Neural-network predictions for possibly hypothetical materials (not first-principles results).

ML-r2SCAN and HSE06 run on VLa2CsAs4S9 in P-1, #2 finished: electronic permittivity = 5.65
ML-HSE06 run on WHf2Ba3O9 in C2/m, #12 finished: electronic permittivity = 4.82
ML-HSE06, on the structure from r2SCAN+U run on Mg3TeO6 in R-3 finished: electronic permittivity = 3.05
ML-r2SCAN run on Er2O2S (erbium oxysulphide) in P-3m1, #164 finished: electronic permittivity = 4.72
ML-HSE06, on the structure from r2SCAN run on Pb2Sn6Be4Mn2O19 in R3, #146 finished: electronic permittivity = 4.20
ML-r2SCAN run on Ba3AlB3O9 in R-3, #148 finished: electronic permittivity = 3.19
ML-HSE06 run on BaC2O2N2 (barium cyanate) in R-3c, #167 finished: electronic permittivity = 2.89
ML-HSE06 run on ScCdCsO3 in Cmcm, #63 finished: electronic permittivity = 3.57
ML-HSE06 run on ScFe2Bi3O9 in I4/mmm finished: electronic permittivity = 6.17
ML-r2SCAN run on WK4O5 in P-1, #2 finished: electronic permittivity = 2.89
ML-HSE06 run on Y2CWO8 in I-4, #82 finished: electronic permittivity = 3.71
ML-r2SCAN run on GaMg2LiS4 in I-42m, #121 finished: electronic permittivity by r2SCAN = 4.12
ML-HSE06 run on ordered K0.25Na0.75In0.25Ga0.75Te2 in P3, #143 finished: electronic permittivity = 6.35
ML-r2SCANh run on CaSrZr2S6 in Pmc21 finished: electronic permittivity = 7.29
ML-r2SCAN run on Al2HgSe4 in Cmcm, #63 finished: electronic permittivity by r2SCAN = 6.30
ML-r2SCAN run on ZrSrTeO6 in P312, #149 finished: electronic permittivity = 3.39
ML-r2SCAN run on CoBe15S16 in I-43m, #217 finished: electronic permittivity by r2SCAN = 5.08
ML-r2SCAN run on CaRb2O2 in I4/mmm, #139 finished: electronic permittivity by r2SCAN = 2.91
ML-r2SCAN run on ordered Be6Te4.8Se3.2PdPt in Cc, #9 finished: electronic permittivity by r2SCAN = 10.2
ML-r2SCAN run on Ca2AgO3 in C2/m finished: electronic permittivity = 9.1
ML-r2SCAN run on MgAg4Ge2S7 in Cc, #9 finished: electronic permittivity by r2SCAN = 6.24
ML-r2SCAN run on BiIn3Te6 in P-1 finished: electronic permittivity = 12.2
ML-r2SCAN+U and HSE06 run on Mo2InScO7 in I41/a, #88 finished: electronic permittivity = 6.03
ML-HSE06 run on Na3Ba(CO3)(PO4) in P21 finished: electronic permittivity = 2.40